Formula & Symmetry & Case & Functional & Tunnelling percent of conductivity \\
\hline
Al$_2$Ra$_3$S$_6$ & Cc, monoclinic & calculated at 300 K & ML-r²SCAN+rVV10 & 21.3 \\
SrBaZnAsP & Cmc21 & at 300 K & ML-r2SCAN meta-GGA & 10.2 \\